Estimates for ideal, clean interfaces

estimated r2SCAN+rVV10 predicts that orthorhombic Zr3AlN(001) deposited on cubic SrTl(100) has a work of separation (WoS) of 2.1 J/m^2.

estimated r2SCAN+rVV10 gives cubic ErMg(111) deposited on cubic SiC2N4(111) (remark: this method failed a lab check: work of separation) a work of separation (WoS) of 2.1 J/m^2.

estimated r2SCAN+rVV10 predicts that Fd-3m YRh2(110) on F-43m CdTe(110) (remark: this method failed a lab check: work of separation) has a work of separation (WoS) of 1.8 J/m^2.

estimated r2SCAN+rVV10 predicts that Fm-3m NbN(100) on Fm-3m KI(100) (remark: this method failed a lab check: work of separation) has a work of separation (WoS) of 0.4 J/m^2.

estimated r2SCAN+rVV10 predicts that P43212 Cu2S(101) on Fm-3m LiBr(100) has a work of separation (WoS) of 0.3 J/m^2.

estimated r2SCAN+rVV10 predicts that P6/mmm ZrB2(11-20) on Pm-3m SrMg(100) has a work of separation (WoS) of 2.6 J/m^2.

estimated r2SCAN+rVV10 predicts that cubic ThGe(100) deposited on cubic SrMg(100) has a work of separation (WoS) of 1.6 J/m^2.

estimated r2SCAN+rVV10 gives orthorhombic Mo2C(101) deposited on tetragonal HfO2(101) (remark: this method failed a lab check: work of separation) a work of separation (WoS) of 2 J/m^2.

estimated r2SCAN+rVV10 gives Pnma HfSi(110) on Cmcm BaCu4S3(010) (remark: this method failed a lab check: work of separation) a work of separation (WoS) of 1.3 J/m^2.

estimated r2SCAN+rVV10 gives Pbam Pb3O4(110) on F-43m InP(110) a work of separation (WoS) of 0.6 J/m^2.

estimated r2SCAN+rVV10 predicts that Pd(001) in contact with TiO2(001) (brookite type) (remark: this method failed a lab check: a work of adhesion's change between two substrates) has an interfacial cleavage energy of 1.2 J/m^2.

estimated r2SCAN+rVV10 gives Fm-3m Li3Sb(100) on I4/mmm Na4OI2(001) a work of separation (WoS) of 0.5 J/m^2.

estimated r2SCAN+rVV10 gives Fm-3m HoS(100) on R-3m Sr2NI(11-20) (remark: this method failed a lab check: work of separation) a work of separation (WoS) of 0.9 J/m^2.

estimated r2SCAN+rVV10 predicts that hexagonal Si3N4(10-10) deposited on orthorhombic HfGeTe4(010) has a work of separation (WoS) of 0.5 J/m^2.

estimated r2SCAN+rVV10 predicts that hexagonal FeSn(20-21) deposited on cubic HoTl(100) has a work of separation (WoS) of 2.6 J/m^2.

estimated r2SCAN+rVV10 predicts that hexagonal VB2(10-12) deposited on tetragonal HfSiO4(110) (remark: this method failed a lab check: work of separation) has a work of separation (WoS) of 1.2 J/m^2.

estimated r2SCAN+rVV10 predicts that tetragonal Hf2Si(001) deposited on cubic BAs(100) (remark: this method failed a lab check: work of separation) has a work of separation (WoS) of 3.6 J/m^2.

estimated r2SCAN+rVV10 gives P63/mmc Tc(0001) on Pnma SrCaSi(001) (remark: this method failed a lab check: work of separation) a work of separation (WoS) of 2.3 J/m^2.

estimated r2SCAN+rVV10 gives cubic HoTl(100) deposited on SiC(100) [F-43m] (remark: this method failed a lab check: work of separation) a work of separation (WoS) of 4.4 J/m^2.

estimated r2SCAN+rVV10 gives cubic ZrW2(110) deposited on orthorhombic ZrPtGe(100) a work of separation (WoS) of 4.3 J/m^2.

estimated r2SCAN+rVV10 gives hexagonal WSe2(0001) deposited on cubic ZnSe(110) a work of separation (WoS) of 0.3 J/m^2.

estimated r2SCAN+rVV10 predicts that P6/mmm YB2(10-11) on P63/mmc NbSe2(0001) has a work of separation (WoS) of 1.8 J/m^2.

estimated r2SCAN+rVV10 gives orthorhombic MoGe2(101) deposited on monoclinic Ta2O5(110) (remark: this method failed a lab check: work of separation) a work of separation (WoS) of 1.4 J/m^2.

estimated r2SCAN+rVV10 predicts that P63/mmc Ta2GaC(0001) on Pmmn Cu3Al(021) has a work of separation (WoS) of 4.2 J/m^2.